Learned estimates of DFT results for real and hypothetical materials.

HfxSi1−xO2 (x = 0.7) on top of single-layer MoS2 was studied in ML-r2SCAN with hybrid band edges (remark: a learned potential made the glass; this method failed a lab check), where its conduction band offset of the insulator with respect to the semiconductor equals 2.40 eV.
Sn0.7P0.3O1.31N0.56 on top of single-layer WSe2 was studied in ML-r2SCAN with hybrid band edges (remark: a learned potential made the glass; this method failed a lab check), where its conduction band offset of the insulator with respect to the semiconductor equals -0.04 eV.
amorphous Zr0.6Al0.4O1.54N0.17 on 4H-SiC was studied in ML-r2SCAN with hybrid band edges (remark: a learned potential made the glass; this method failed a lab check), where its conduction band offset of the insulator with respect to the semiconductor equals 0.41 eV.
AlLuO3 on top of InP was studied in ML-r2SCAN with hybrid band edges (remark: a learned potential made the glass; this method failed a lab check), where its conduction band offset of the insulator with respect to the semiconductor equals 2.69 eV.
Hf0.8Pr0.2O1.9 on top of single-layer MoSe2 was studied in ML-r2SCAN with hybrid band edges (remark: a learned potential made the glass; this method failed a lab check; 4f levels left out), where its conduction band offset of the insulator with respect to the semiconductor equals 2.36 eV.
Ge2In2O7 on top of single-layer WSe2 was studied in ML-r2SCAN with hybrid band edges (remark: a learned potential made the glass; this method failed a lab check), where its conduction band offset of the insulator with respect to the semiconductor equals -1.29 eV.
Within ML-r2SCAN with hybrid band edges, Nb0.9Hf0.1O2.1N0.23 on top of 4H-SiC (remark: a learned potential made the glass; this method failed a lab check) is found to have a conduction band offset of the insulator with respect to the semiconductor of -0.38 eV.
Gd0.8Mg0.2O1.4 on top of 4H-SiC was studied in ML-r2SCAN with hybrid band edges (remark: a learned potential made the glass; this method failed a lab check), where its conduction band offset of the insulator with respect to the semiconductor equals -0.13 eV.
Within ML-r2SCAN with hybrid band edges, Nd0.6Sc0.4O1.5 on top of InAlAs2 (remark: a learned potential made the glass; this method failed a lab check; 4f levels left out) is found to have a conduction band offset of the insulator with respect to the semiconductor of 1.77 eV.
Y0.8Si0.2O1.6 on top of single-layer MoS2 was studied in ML-r2SCAN with hybrid band edges (remark: a learned potential made the glass; this method failed a lab check), where its conduction band offset of the insulator with respect to the semiconductor equals 3.46 eV.
amorphous Ba2La2O5 on Si was studied in ML-r2SCAN with hybrid band edges (remark: a learned potential made the glass; this method failed a lab check), where its conduction band offset of the insulator with respect to the semiconductor equals 1.15 eV.
GeO2 on top of single-layer MoTe2 was studied in ML-r2SCAN with hybrid band edges (remark: a learned potential made the glass; this method failed a lab check), where its conduction band offset of the insulator with respect to the semiconductor equals 0.13 eV.
Within ML-r2SCAN with hybrid band edges, Sn0.6Al0.4O1.8 on top of SiGe3 (remark: a learned potential made the glass; this method failed a lab check) is found to have a conduction band offset of the insulator with respect to the semiconductor of -0.30 eV.
Within ML-r2SCAN with hybrid band edges, Pr0.8Al0.2O1.5 on top of 4H-SiC (remark: a learned potential made the glass; this method failed a lab check; 4f levels left out) is found to have a conduction band offset of the insulator with respect to the semiconductor of 0.31 eV.
Al2Si2O7 on top of single-layer WS2 was studied in ML-r2SCAN with hybrid band edges (remark: a learned potential made the glass; this method failed a lab check), where its conduction band offset of the insulator with respect to the semiconductor equals 2.21 eV.
Within ML-r2SCAN with hybrid band edges, Al0.6Ge0.4O1.7 on top of single-layer MoS2 (remark: a learned potential made the glass; this method failed a lab check) is found to have a conduction band offset of the insulator with respect to the semiconductor of 1.28 eV.